Approximate values: calculated results with some random noise added.

Approximate HSE06 (VASP, unrelaxed, spin: True) | substitutional Ga on Si site 3 of plane 5, with 4 Si nearest neighbors, in wide sample 3 of an amorphous Ti0.50Si0.50 contact to Si | electron barrier height shift | about 0.40 eV
The entry for S-doped a-Ti0.33Si0.67/Si contact sample 3 (dopant on Si site 2, layer 1, coordination: 1 Ti + 4 Si) records the approximate r²SCAN (VASP, relaxed) electron barrier height shift as -0.46 eV.
With the approximate HSE06 (VASP, unrelaxed, k points: 2) functional, the electron barrier height shift for the As impurity occupying Si site 1 in the amorphous Ti0.50Si0.50 contact film on Si (sample 1, neighbouring atoms: 4 Ti and 1 Si) works out to about 0.03 eV.
Here the electron barrier height shift for Se_Ge at the a-Ti0.50(Si,Ge)0.50/Si0.5Ge0.5 contact (plane 5, site 8, 1 Ge + 3 Si neighbours, wide sample 3) is given by approximate HSE06 with spin–orbit coupling as -0.78 eV.
The predicted electron barrier height shift for Se for Si in plane 5 (site 1, with 2 Ge and 2 Si as neighbours) at a contact of amorphous Ti0.50(Si,Ge)0.50 on Si0.5Ge0.5, sample 2, using approximate HSE06 with spin–orbit coupling, is about -0.5 eV.
Property: electron barrier height shift; system: B for Si in plane 2 (site 5, with 4 Si as neighbours) at a contact of amorphous Ti0.50Si0.50 on Si, wide sample 6; approximate r²SCAN (VASP, unrelaxed, cells: 2) value: 0.18 eV.
Estimated electron barrier height shift for selenium replacing silicon at site 1 (surrounded by 1 Ge and 3 Si) in atomic layer 2 of sample 4 of an amorphous Ti0.33(Si,Ge)0.67 contact on Si0.5Ge0.5 (approximate HSE06 with spin–orbit coupling): 0.0 eV.
For Al for Si in plane 3 (site 4, with 4 Si as neighbours) at a contact of amorphous Ti0.33Si0.67 on Si, sample 2, the electron barrier height shift expected from approximate r²SCAN (VASP, relaxed) is about 0.60 eV.
According to approximate HSE06 with spin–orbit coupling, the electron barrier height shift for Se for Si in plane 1 (site 3, with 4 Ti and 2 Si as neighbours) at a contact of amorphous Ti0.50Si0.50 on Si, sample 14 equals 0.01 eV.
Based on approximate r²SCAN (VASP, relaxed), the electron barrier height shift for Al_i in the a-Ti0.50(Si,Ge)0.50 layer of a contact to Si0.5Ge0.5 (site 2, coordination 4 Ge + 1 Si, sample #11) is estimated at 0.03 eV.
